A machine-learned model estimated all of the following values to approximate the stated functional; they are not calculations or measurements. Some random noise has been added.

The total cluster binding energy for the dopant-decorated vacancy GaBi3V in germanium (remark: all defects neutral), according to ML-HSE06, is 5.2 eV.
Method: ML-HSE06; property: defect-pair binding energy (all species neutral, positive for attraction); structure: the vanadium interstitial directly beside Li occupying one Zn site in ZnO (P63mc); value: 4.5 eV.
Based on ML-r2SCAN, the work of separation (relaxed separated slabs minus the joined interface, per unit area, with the impurity on its preferred side) for Bi(0001) deposited over 1.2e15 B atoms per square centimetre on C49-type HfSi2(111) (remark: not checked against measurements) is estimated at about 0.4 J/m².
Going by ML-r2SCAN, the interfacial dopant segregation energy for the S interstitial at the junction of EuSi2 and SiGe(001) (remark: an idealized interface) should be about -5.39 eV.
In ML-HSE06, the defect-pair binding energy (all species neutral, positive for attraction) associated with a defect pair in germanium with the Al_Ge substitutional defect next to one Li atom in place of a host Ge atom is about 1.2 eV.
The ML-r2SCAN+rVV10 number for the relaxed interfacial work of separation of a layer of Au(001) on a substrate of scheelite-type HfGeO4(001) with 6.8 H atoms per square nanometre sandwiched between them (remark: this method failed a lab check: a work of adhesion's change between two substrates) is 0.66 J/m².
The ML-r2SCAN+rVV10 data give the relaxed work of separation (cost per unit area of detaching the film, with the impurity on the more favourable face) for the interface between Ir(111) and B-ended aluminium diboride-type TiB2(0001) containing a sheet density of 9.0e14 N atoms per cm² (remark: this method has passed no lab check, and failed one on pairs that react) as 1.79 J/m2.
Property: best-site segregation energy (interface minus semiconductor interior); system: an extra Zr atom between lattice sites at the interface between RhGa (relaxed from COD 1540930) and Si(111) (remark: an idealized interface); ML-r2SCAN value: about -3.24 eV.
